1. Ba6Pd2As (space group C2/m, No. 12), Ba/Pd site exchange, charge: 0: ML-r²SCAN energy required to interchange two atoms on nearby lattice sites 2.57 eV
2. Hf4BC2 (space group Cmcm, No. 63), B/Hf site exchange, charge: 0: ML-r²SCAN energy required to interchange two atoms on nearby lattice sites 9.20 eV
3. SrBi2O6 (space group P-31m), Bi and Sr on each other's sites, charge: 0: ML-r²SCAN energy required to interchange two atoms on nearby lattice sites 5.04 eV
4. Cu2Al2O5 (space group P-1, No. 2), Cu/Al site exchange, charge: 0: ML-r²SCAN energy required to interchange two atoms on nearby lattice sites 0.94 eV
5. BaYSi (space group I4/mmm, No. 139), Ba/Y site exchange, charge: 0: ML-r²SCAN energy required to interchange two atoms on nearby lattice sites 1.25 eV
6. Cd2Al2O5 (space group Ima2), Al and Cd on each other's sites, charge: 0: ML-r²SCAN energy required to interchange two atoms on nearby lattice sites 1.35 eV
7. Ca2RhZn3 (space group P63/mmc), Zn and Rh on each other's sites, charge: 0: ML-r²SCAN energy required to interchange two atoms on nearby lattice sites 0.54 eV
8. Ba2Ag2Au (space group Amm2, No. 38), Ag/Au site exchange, charge: 0: ML-r²SCAN energy required to interchange two atoms on nearby lattice sites 0.07 eV
9. La2AgInS5 (space group Cmc21, No. 36), La/Ag site exchange, charge: 0: ML-r²SCAN energy required to interchange two atoms on nearby lattice sites 1.61 eV
10. LaRu2Rh2P (space group P4/mmm, No. 123), Rh/P site exchange, charge: 0: ML-r²SCAN energy required to interchange two atoms on nearby lattice sites 1.92 eV
11. Co4OP3 (space group Pm-3m, No. 221), P/O site exchange, charge: 0: ML-r²SCAN energy required to interchange two atoms on nearby lattice sites 2.56 eV
12. C17H15CaNO6 (space group C2/c, No. 15), N/O site exchange, charge: 0: ML-r2SCAN+rVV10 energy required to interchange two atoms on nearby lattice sites 2.59 eV
13. Ba8SnTi7O24 (space group I4mm, No. 107), Sn/Ti site exchange, charge: 0: ML-r²SCAN energy required to interchange two atoms on nearby lattice sites -0.10 eV
14. Ca3MoO6 (space group R3, No. 146), Ca/Mo site exchange, charge: 0: ML-r²SCAN energy required to interchange two atoms on nearby lattice sites 3.42 eV
15. Ba2PF (space group R-3m, No. 166), F/P site exchange, charge: 0: ML-r²SCAN energy required to interchange two atoms on nearby lattice sites 1.61 eV
16. Zn3Ga (space group P63/mmc), Zn and Ga on each other's sites, charge: 0: ML-r²SCAN energy required to interchange two atoms on nearby lattice sites 0.14 eV
17. Rh3In2S2 (space group R-3m, No. 166), Rh/S site exchange, charge: 0: ML-r²SCAN energy required to interchange two atoms on nearby lattice sites 2.94 eV
18. Y3Lu9Fe4Si12 (space group P-1, No. 2), Fe/Si site exchange, charge: 0: ML-r²SCAN energy required to interchange two atoms on nearby lattice sites 1.65 eV
19. AgGa (space group Pnma, No. 62), Ag/Ga site exchange, charge: 0: ML-r²SCAN energy required to interchange two atoms on nearby lattice sites 0.27 eV
20. AlMo4Se8 (space group F-43m), Al and Mo on each other's sites, charge: 0: ML-r²SCAN energy required to interchange two atoms on nearby lattice sites 2.87 eV
21. Pt2RhSb (space group P4/mmm), Rh and Pt on each other's sites, charge: 0: ML-r²SCAN energy required to interchange two atoms on nearby lattice sites 0.22 eV
22. cobalt monogermanide (space group P63/mmc, No. 194), Ge/Co site exchange, charge: 0: ML-r²SCAN energy required to interchange two atoms on nearby lattice sites 2.93 eV
23. La4Ga (space group P4/nbm, No. 125), Ga/La site exchange, charge: 0: ML-r²SCAN energy required to interchange two atoms on nearby lattice sites 1.58 eV
24. Sr12CaMg3Sn8 (space group R-3m, No. 166), Sr/Ca site exchange, charge: 0: ML-r²SCAN energy required to interchange two atoms on nearby lattice sites 0.03 eV